ordered Mg0.8Hg0.2O (#4) by ML-r2SCAN+U → longitudinal sound speed 6.12 km/s
Ca6AlSb2 (#189) by ML-r2SCAN+rVV10 → longitudinal sound speed 4.59 km/s
Sr2U2Mn3O10 (#82) by ML-r2SCAN+U → longitudinal sound speed 5.27 km/s
LaInGa3SbPd7 (#38) by ML-r2SCAN → longitudinal sound speed 4.29 km/s